Values estimated by a neural network for known or invented materials (not calculations).

| Crystal | Functional | Interfacial energy σ [J m⁻²] |
|---|---|---|
| TaNi2/CdTe(001) interface | ML-r2SCAN meta-GGA | 1.2 |